According to ML-HSE06, triclinic MgCaSi2O6 (space group P-1) has an estimated E_gap of 6.77 eV.

At the ML-r²SCAN level, a neutral Co vacancy defect (Vac_Co) in orthorhombic AlNi5Co4 (space group Cmmm) (Co-rich) shows a ΔEf of 1.61 eV.

According to ML-HSE06, an O vacancy defect (Vac_O) in monoclinic CaGeSiO5 (space group C2/c) (remark: further charges may be stable) has an acceptor ionization energy (0/-) of 5.41 eV.

According to ML-r²SCAN+rVV10 with HSE06 band edges, a native Te interstitial (Te_i) in monoclinic SrTe2 (space group C2/c) (in the growth that favours it most) (remark: further charges may be stable) has a defect formation energy with EF halfway between the VBM and CBM of 1.21 eV.

According to ML-r²SCAN+U and HSE06, rhombohedral Pd3MgCaO8 (space group R-3m) has a static dielectric constant of 9.1.

At the ML-r²SCAN+rVV10 level, Zn2Sn6Se3S11 (space group P1) shows an electron band mass of 0.28 m_e.

According to ML-r²SCAN with hybrid band edges, amorphous NdScO3 in contact with 4H-SiC (remark: a learned potential made the glass; this method failed a lab check; 4f levels left out) has a ΔEc (NdScO3 relative to 4H-SiC) of 0.19 eV.

According to ML-HSE06, S on the O site (S_O) in triclinic Os3Fe2Zn3Al4O17 (space group P-1) (remark: further charges may be stable) has a (+/0) charge transition level above the VBM of 0.29 eV.

According to ML-r²SCAN on a learned potential's paths, Na migration by the vacancy mechanism in NaAuGa2Te4 (space group Pm) (path: the easiest) has an Em of 0.55 eV.

According to ML-r²SCAN, tetragonal ZnLa2CaO5 (space group I4/mcm) has an electronic contribution to the dielectric constant from r2SCAN of 4.43.

According to ML-r²SCAN+rVV10, monoclinic Tl4Sc3YCa4Cl24 (space group P2_1) has an estimated E_gap of 3.93 eV.

At the ML-r²SCAN level, orthorhombic Cu3CdO4 (space group Cmmm) (at 300 K) shows a lattice thermal conductivity κl in the absence of isotopic disorder of 10.2 W m-1 K-1.